ML estimates for real and hypothetical materials (not first-principles results):

Q: What does ML-r²SCAN and r²SCAN+rVV10 give for the barium strontium silver phosphide BaSrAg2P2 [#164]?
A: The clamped-ion dielectric permittivity ε(∞) is 10.9.

Q: What does ML-HSE06 give for the rubidium tantalum fluoride RbTaF6 [#148]?
A: The clamped-ion dielectric permittivity ε(∞) is 2.03.